Estimates from a network trained on simulations for possibly hypothetical materials (not calculations).

We ran ML-r2SCAN on RbMnMoO4F (C2/c, monoclinic) and found that its E_f is -2.3 eV per atom.

When BiIrO3 (Pnma) is calculated with ML-r2SCAN+U, the estimated energy band gap is 0.8 eV.

We ran ML-r2SCAN on non-crystalline (Al2O3)0.617(Lu2O3)0.122(SiO2)0.191(HfO2)0.07 (remark: a learned potential made the glass) and found that its static dielectric constant ε_0 is 9.

When the Mg(0001)/CaO(110) interface is calculated with ML-r2SCAN+rVV10 with HSE06 band edges, the n-type barrier height is 1.3 eV.